# Output of a DFT surrogate for real and hypothetical materials (not simulated directly)

With ML-r2SCAN, we obtain for Mo3Lu on amorphous Al2O3 (remark: a learned potential made the glass) a unrelaxed work of separation of 2.92 J/m².
Calculations on the Mo3Mn–SiO2 interface with ML-r2SCAN (remark: a learned potential made the glass) yield a unrelaxed work of separation of 1.78 J/m².